Approximate values: calculated results with some random noise added.

What does approximate DFT-HSE06 give for the pairing energy for E_F at midgap (energy cost of separating the pair) of a pair made of an As atom occupying a N lattice site and a S atom occupying a N lattice site (As_N–S_N) in GaN (gallium nitride)? about 0.00 eV.
This section concerns a pair made of a Ga atom occupying an In lattice site and a N atom occupying an O lattice site (Ga_In–N_O) in bixbyite indium oxide, whose pairing energy for (Ga_In-N_O) (q = +2) formed from Ga_In (q = 0) + N_O (q = +2) (energy cost of separating the pair) in approximate DFT-HSE06 is about 0.6 eV.
Applied to a pair made of a vacant N site and a H interstitial (Va_N–H_i) in AlN (aluminum nitride), approximate PBE0 gives the pairing energy for (Va_N-H_i) (q = 0) formed from Va_N (q = +1) + H_i (q = -1) (energy cost of separating the pair) as 1.5 eV.
Using approximate PBE0, we find that the pairing energy for (Va_Zr-H_i) (q = 0) formed from Va_Zr (q = -1) + H_i (q = +1) (energy cost of separating the pair) for a vacancy of Zr next to interstitial H in monoclinic ZrO2 (P21/c) (remark: the host may rearrange around v_Zr–H_i(0); the host may rearrange around v_Zr(-1); v_Zr can rearrange into a lower defect) is about 2.0 eV.
Approximate DFT-HSE06 | a pair made of a P atom occupying a C lattice site and a N interstitial (P_C–N_i) in 4H-silicon carbide (P6_3mc) (remark: N_i can rearrange into a lower defect) | pairing energy for E_F at the VBM (energy cost of separating the pair) | -0.37 eV
[approximate PBE0] The pairing energy for (Zr_Ga-Va_O) (q = +1) formed from Zr_Ga (q = +1) + Va_O (q = 0) (energy cost of separating the pair) for a pair made of a Zr atom occupying a Ga lattice site and a vacant O site (Zr_Ga–Va_O) in beta-gallium oxide (C2/m) is -0.69 eV.
Approximate DFT-HSE06 | a pair made of a Ca atom occupying a Zr lattice site and a Sr atom occupying a Zr lattice site (Ca_Zr–Sr_Zr) in baddeleyite (zirconia) | pairing energy for (Ca_Zr-Sr_Zr) (q = -4) formed from Ca_Zr (q = -2) + Sr_Zr (q = -2) (energy cost of separating the pair) | -0.90 eV
Question: For a pair made of a F atom occupying an O lattice site and a Hf atom occupying an In lattice site (F_O–Hf_In) in bixbyite indium oxide, what is the pairing energy for (F_O-Hf_In) (q = +2) formed from F_O (q = +1) + Hf_In (q = +1) (energy cost of separating the pair) in approximate DFT-r2SCAN? Answer: about 0.02 eV.
